However they are worded, all statements below give machine-learned estimates of the named method's results, not calculations or measurements. Some random noise has been added.

Our ML-predicted r²SCAN estimate of the segregation energy (best interface site versus semiconductor bulk, negative values favour pile-up) for interstitial W where zirconium monogermanide meets silicon(100) (remark: an idealized interface) is -2.7 eV.
Note on an extra F atom between lattice sites at the silicon(100) face beneath a layer of Sc5Sn3 (relaxed from COD 8104090) (remark: an idealized interface): best-site segregation energy with ML-predicted r²SCAN is -3.0 eV.
Property: segregation energy (minimum dopant energy over interface sites minus its energy within the semiconductor); system: the tungsten digermanide (MoSi2 type)/silicon(100) interface with a substitutional C atom (remark: an idealized interface); ML-predicted r²SCAN value: -0.71 eV.
The ML-predicted r²SCAN functional places the best-site segregation energy for a single S interstitial at the silicon(100) face beneath a layer of a-Al0.6Ti0.4O1.7 (remark: an idealized interface; a learned potential made the glass) at about -1.6 eV.
Question: For Sn substituting for Si at the interface that SiGe(100) forms with pentatantalum trisilicide (remark: an idealized interface), what is the best-site segregation energy in ML-predicted r²SCAN? Answer: -0.5 eV.
ML-predicted r²SCAN | an interstitial Na atom at the sodium/SiGe(100) interface (remark: an idealized interface) | segregation energy | about -1.1 eV
Estimated segregation energy (best interface site versus semiconductor bulk, negative values favour pile-up) for the Ga-on-Si substitution at an interface site in the gadolinium disilicide/silicon(100) stack (remark: an idealized interface) (ML-predicted r²SCAN): -1.0 eV.
What does ML-predicted r²SCAN give for the interface segregation energy of the Ni_i defect sitting between the Ti2Ga3 film and the silicon(111) surface (remark: an idealized interface)? -1.3 eV.
Our ML-predicted r²SCAN estimate of the segregation energy (energy change on moving the dopant from inside the semiconductor to its most stable interface site) for an extra Mn atom between lattice sites at the boundary between silicon(110) and a film of ScCo (remark: an idealized interface) is -1.78 eV.
Q: What is the ML-predicted r²SCAN interfacial segregation energy (energy at the preferred interface site, taking the semiconductor interior as zero) for one S atom in an interstitial position at the boundary between silicon(100) and a film of lithium (remark: an idealized interface)? A: about -5.6 eV.
Within the ML-predicted r²SCAN approximation, the segregation energy (energy change on moving the dopant from inside the semiconductor to its most stable interface site) for Bi substituting for Si in the interfacial region of a-Al2O3/silicon(100) (remark: an idealized interface; a learned potential made the glass) takes the value -1.01 eV.
In this work, the segregation energy (negative when the best interface site is more stable than a site inside the semiconductor) for substitutional N at the interface of germanium(110) with an overlayer of IrGe (MnP type) (remark: an idealized interface) at the ML-predicted r²SCAN level is -0.9 eV.
ML-predicted r²SCAN puts the interface segregation energy for interstitial F at the interface of hafnium monosilicide on SiGe(110) (remark: an idealized interface) at about -1.2 eV.
Density functional theory with ML-predicted r²SCAN puts the best-site segregation energy for the sodium/silicon(100) interface with Al on the Si sublattice (remark: an idealized interface) at -1.01 eV.
Applied to one Ni atom in an interstitial position in the interfacial region of Sc5Si3 (Mn5Si3 type)/silicon(111) (remark: an idealized interface), ML-predicted r²SCAN gives the segregation energy per dopant atom as about -1.99 eV.
